Surrogate-model predictions

At the ML-r2SCAN+rVV10 level, the TiTc(100) [Pm-3m]/LiH(100) [Fm-3m] interface (remark: this method failed a lab check: work of separation) shows a work of separation of 1.45 J/m².

At the ML-r2SCAN+rVV10 level, the CaTiO3(010) [Pnma]/BaMoO4(112) [I41/a] interface shows a work of separation of 0.93 J/m².

At the ML-r2SCAN+rVV10 level, the NiSb(10-11) [P63/mmc]/MnPd(110) [P4/mmm] interface shows a work of separation of 2.83 J/m².

At the ML-r2SCAN+rVV10 level, the TiAl(101)–ZnWO4(010) interface (remark: this method failed a lab check: a work of adhesion's change between two substrates) shows a work of separation of 2 J/m².

According to ML-r2SCAN+rVV10, the HfIr3(111) [Pm-3m]/TbMg(111) [Pm-3m] interface has a work of separation of 3.64 J/m².

At the ML-r2SCAN+rVV10 level, the Au(110) [Fm-3m]/GaAsO4(01-12) [P3121] interface (remark: this method failed a lab check: work of separation) shows a work of separation of 0.79 J/m².

At the ML-r2SCAN+rVV10 level, the ZrSi2(010) [Cmcm]/ZrSi(111) [Cmcm] interface shows a work of separation of 2.98 J/m².

According to ML-r2SCAN+rVV10, P4/nmm BaHBr(001) on I-4 BPO4(100) has a work of separation of 0.24 J/m².

At the ML-r2SCAN+rVV10 level, the Sr2Nb5O9(001) [P4/mmm]/TiSe2(0001) [P-3m1] interface shows a work of separation of 1.39 J/m².

According to ML-r2SCAN+rVV10, P6/mmm AlB2(0001) on R3m GeTe(11-20) (remark: this method failed a lab check: work of separation) has a work of separation of 0.91 J/m².

According to ML-r2SCAN+rVV10, the Cu6Sn5(001) [C2/c]/W(110) [Im-3m] interface has a work of separation of 3.44 J/m².

At the ML-r2SCAN+rVV10 level, the Ca(111)–SnO(001) interface (remark: this method failed a lab check: a work of adhesion's change between two substrates) shows a work of separation of 0.61 J/m².

At the ML-r2SCAN+rVV10 level, the Nb3Sn(110) [Pm-3n]/CaCN2(01-12) [R-3m] interface (remark: this method failed a lab check: work of separation) shows a work of separation of 1.24 J/m².

According to ML-r2SCAN+rVV10, Fm-3m TaC(100) on I4/mmm ZrH2(101) has a work of separation of 1.94 J/m².

At the ML-r2SCAN+rVV10 level, the Li(111) [Im-3m]/Mg3Sb2(10-11) [P-3m1] interface (remark: this method failed a lab check: work of separation) shows a work of separation of 1.08 J/m².

According to ML-r2SCAN+rVV10, the Er(0001) [P63/mmc]/CoGa(110) [Pm-3m] interface has a work of separation of 3.4 J/m².

At the ML-r2SCAN+rVV10 level, the BaSnO3(110) [Pm-3m]/Ca2SnO4(010) [Pbam] interface shows a work of separation of 1.87 J/m².

According to ML-r2SCAN+rVV10, the Hf3Si2(100) [P4/mbm]/Fe3Al2Si4(010) [Cmcm] interface has a work of separation of 3.81 J/m².

At the ML-r2SCAN+rVV10 level, Pt3Sn(111) on Mo2C(101) (ζ-Fe2N structure) (remark: this method has passed no lab check, and failed one on pairs that react) shows a work of separation of 3.58 J/m².

At the ML-r2SCAN+rVV10 level, the HfIr3(100) [Pm-3m]/Ru2Si(001) [Pnma] interface shows a work of separation of 4.89 J/m².

According to ML-r2SCAN+rVV10, the Fe3O4(100) [Fd-3m]/Ti3AlC(100) [Pm-3m] interface has a work of separation of 4.3 J/m².

According to ML-r2SCAN+rVV10, P63/mmc Ti2AlN(0001) on P-6m2 WC(11-20) has a work of separation of 6.24 J/m².

According to ML-r2SCAN+rVV10, the LaZn(110) [Pm-3m]/Ca2Ta2O7(110) [Fd-3m] interface (remark: this method failed a lab check: work of separation) has a work of separation of 1.31 J/m².

According to ML-r2SCAN+rVV10, the Fe2B(001) [I4/mcm]/NiSi(001) [Pnma] interface has a work of separation of 3.94 J/m².

At the ML-r2SCAN+rVV10 level, the Cu(110) [Fm-3m]/Ta2C(01-11) [P-3m1] interface shows a work of separation of 3.28 J/m².

At the ML-r2SCAN+rVV10 level, the Be(0001) [P63/mmc]/TiSi2(010) [Cmcm] interface shows a work of separation of 3.16 J/m².

According to ML-r2SCAN+rVV10, the Pt(110) [Fm-3m]/Li3As(10-10) [P63/mmc] interface (remark: this method failed a lab check: work of separation) has a work of separation of 2.68 J/m².

At the ML-r2SCAN+rVV10 level, the Y2C(0001) [R-3m]/MoB(001) [I41/amd] interface shows a work of separation of 3.48 J/m².

According to ML-r2SCAN+rVV10, Im-3m V(100) on Pmmn TaNi3(010) has a work of separation of 4.89 J/m².

According to ML-r2SCAN+rVV10, Pm-3m HfRu(100) on Fm-3m CdF2(111) (remark: this method failed a lab check: work of separation) has a work of separation of 3.04 J/m².

At the ML-r2SCAN+rVV10 level, the TiC(100) [Fm-3m]/MgPd(111) [Pm-3m] interface shows a work of separation of 2.09 J/m².

At the ML-r2SCAN+rVV10 level, the Co(10-10) [P63/mmc]/BiF3(101) [Pnma] interface (remark: this method failed a lab check: work of separation) shows a work of separation of 0.74 J/m².